{"compound": "amorphous Ge35Ga51Te14", "method": "ML-r²SCAN with HSE06's shift", "remark": "a learned potential made the glass; this method failed a lab check", "estimated optical gap E_opt from Tauc extrapolation [eV]": 0.6}
{"compound": "Mg2Fe2Mn4O13", "space_group": "C2/m, #12", "system": "absolute temperature 300 K", "method": "ML-r²SCAN+U", "κ_lat without phonon-isotope scattering [W/mK]": 16}
{"compound": "Hf4SiC3O16", "space_group": "P-6m2, #187", "system": "substitutional B on the C site (BC)", "method": "ML-r²SCAN with HSE06 band edges", "remark": "further charges may be stable", "charge-state transition level (0/1-) referenced to the VBM [eV]": 1.5}
{"compound": "Lu3SiC", "space_group": "Cmcm, #63", "system": "(010)-oriented surface", "method": "ML-r2SCAN", "WF [eV]": 4.1}
{"compound": "tetragonal MgSiAs2 (001)/tetragonal ZnP2 (001) heterojunction", "method": "ML-r²SCAN+rVV10 with HSE06 band edges", "valence band offset (MgSiAs2 relative to ZnP2) [eV]": 0.4}
{"compound": "Hg2As3P", "space_group": "C2, #5", "method": "ML-r2SCAN", "rigidity modulus [GPa]": 17}
{"compound": "Au2(SO3)2(SO4)", "space_group": "Cmc2_1, #36", "system": "interstitial O (O(i))", "method": "ML-HSE06", "remark": "further charges may be stable", "charge-state transition level (1+/0) referenced to the VBM [eV]": 1.1}
{"compound": "ScZrSb", "space_group": "I4/mmm", "system": "(101) surface", "method": "ML-r²SCAN+rVV10", "specific surface energy [J/m^2]": 1.6}
{"compound": "GaAs0.0625P0.9375/GaP0.875Sb0.125 on GaAs(001)", "method": "ML-HSE06 with spin–orbit coupling", "remark": "this method failed a lab check", "valence band offset (GaAs0.0625P0.9375 relative to GaP0.875Sb0.125) [eV]": -0.2}
{"compound": "AlHf6N4", "space_group": "P6_3/mmc, #194", "method": "ML-PBEsol", "ρ(300 K) [μΩ·cm]": 57}
{"compound": "a-SiSnGaOx (Si:Sn:Ga = 46:46:8)", "method": "ML-r²SCAN+rVV10", "remark": "a learned potential made the glass", "formation energy relative to the pure elements [eV/atom]": -2.3}
{"compound": "InSe", "space_group": "R3m", "system": "As on Se's site, in the growth that favours it most", "method": "ML-r²SCAN+rVV10 with HSE06 band edges", "remark": "further charges may be stable", "formation energy ΔEf with the Fermi level at the center of the bandgap [eV]": 0.8}
{"compound": "rhombohedral RbTmS2 (0001) on top of chalcopyrite CuBS2 (101), lattice match 2", "method": "ML-r²SCAN+rVV10", "remark": "this method failed a lab check", "ideal work of separation [J/m^2]": 0.3}
{"compound": "LaScO3 (010)–Pb (111) interface", "method": "ML-r²SCAN+rVV10", "remark": "this method failed a lab check", "ideal work of separation [J/m^2]": 1.0}
{"compound": "AuAl2 (111) contact to monolayer WSe2", "method": "ML-r²SCAN+rVV10", "unrelaxed W_sep [J/m^2]": 0.5}
{"compound": "C4B7ClMg2Na2O4S", "space_group": "Imma, #74", "system": "S-site vacancy (VS)", "method": "ML-r²SCAN+rVV10 with HSE06 band edges", "remark": "further charges may be stable", "charge-state transition level (1+/0) referenced to the VBM [eV]": 1.7}
{"compound": "NiPd3S4", "space_group": "P4_2/m, #84", "system": "H at an interstitial site (H(i))", "method": "an ML model of the study of a defect (r²SCAN, against HSE06's band edges)", "remark": "further charges may be stable", "defect formation energy (DFE) with EF at the center of the band gap, under defect-favoring growth conditions [eV]": 0.5}
{"compound": "tetragonal TiH2 (112) on top of tetragonal Si3Ge (110) [diamond structure (100)]", "method": "ML-r²SCAN+rVV10", "remark": "this method failed a lab check", "ideal work of separation [J/m^2]": 2.2}
{"compound": "MoPd3Pt3", "space_group": "Imm2, #44", "system": "(031)-oriented surface", "method": "ML-r2SCAN", "specific surface energy [J/m^2]": 1.9}
{"compound": "In0.125Ga0.875As0.625Sb0.375/In0.1875Al0.25Ga0.5625Sb on a (001) GaSb substrate", "method": "ML-HSE06 with spin–orbit coupling", "remark": "this method failed a lab check", "conduction band offset (In0.1875Al0.25Ga0.5625Sb relative to In0.125Ga0.875As0.625Sb0.375) [eV]": 0.8}
{"compound": "TiCu2Al/AlP (110)", "method": "ML-r2SCAN", "γ_int [J/m^2]": 1.1}
{"compound": "AcIn3", "space_group": "P63/mmc", "system": "(10-11) surface", "method": "ML-r2SCAN", "WF [eV]": 3.8}
{"compound": "K4SnSiS6", "space_group": "P1, #1", "system": "K-on-S antisite (KS)", "method": "ML-r²SCAN with HSE06 band edges", "remark": "further charges may be stable", "charge-state transition level (0/1-) referenced to the VBM [eV]": 2.5}
{"compound": "AgCrF6", "space_group": "R-3", "system": "at 300 K", "method": "ML-r²SCAN+U", "κ_lat without phonon-isotope scattering [W/mK]": 3}